amorphous B12La73Ta15 alloy by ML-DFT (r2SCAN) (remark: a learned potential made the glass) => ΔE_form 0.09 eV per atom
a-As27Se53Zr20 by ML-r2SCAN with HSE06's shift (remark: a learned potential made the glass; this method failed a lab check) => predicted optical gap E_opt from Tauc extrapolation 1.55 eV